README: all listed values are machine-learned estimates of what the stated method would give and should not be cited as calculations or measurements. Some random noise has been added.

Note that the ML-HSE06 pair stabilization energy (energy saved by combining two neutral defects into a neutral complex) for Te at a site normally held by N paired with the N interstitial at nearest-neighbour distance in wurtzite AlN is 2.98 eV.
For a single Be atom replacing Si at the plane of contact between Ta2B and Si(111) (remark: an idealized interface), we find the ML-r2SCAN segregation energy (minimum dopant energy over interface sites minus its energy within the semiconductor) to be about -2.19 eV.
If ML-HSE06 is used for a single Ta interstitial and one F atom in an interstitial position in adjacent positions in the β-Ga2O3 lattice, the resulting pair stabilization energy (energy saved by combining two neutral defects into a neutral complex) is 4.56 eV.
The ML-HSE06 number for the binding energy (energy released when two neutral defects form a neutral pair) of a complex of Y occupying one Si site and the C_i defect at nearest-neighbour separation in SiGe, ordered as zinc blende (the real alloy is random) is 1.5 eV.
When the In(101)/rock salt-type NaF(001) interface after the addition of 3.5 atoms of Mg per square nanometre (remark: this method failed a lab check: a work of adhesion's change between two substrates) is treated with ML-r2SCAN+rVV10, the relaxed film-substrate work of separation is 0.43 J/m2.
Property: neutral binding energy (referenced to the two isolated neutral defects, positive if pairing is favoured); system: a single Ni interstitial adjacent to the Be-on-Ga substitution in zinc-blende GaP; ML-HSE06 value: about 2.0 eV.
In the case of interstitial Li at the plane of contact between YRh2 and SiGe(001) (remark: an idealized interface), the energy of segregation (dopant at the optimal interface site minus dopant in the semiconductor) from ML-r2SCAN is -0.43 eV.
Property: binding energy (neutral pair relative to its separate neutral parts, positive if bound); system: Ge (Fd-3m) with the Fe_Ge substitutional defect sitting right next to interstitial B; ML-HSE06 value: about 2.56 eV.
Method: ML-r2SCAN+rVV10; property: work of separation (relaxed, with the impurity staying on whichever surface gives the lower energy); structure: the Cu(001)/SiC(11-20) (4H structure) interface with 3.7e14 atoms/cm² of O (remark: this method failed its lab check); value: 2.86 J/m2.
[ML-HSE06] The defect-pair binding energy (all species neutral, positive for attraction) for Ga substituting for Zn and a single Ni atom replacing Zn in adjacent positions in the zinc-blende ZnS lattice is 1.6 eV.
